alpha-Cr, dilute Al solute / ML-r²SCAN / heat of solution from its element: -0.40 eV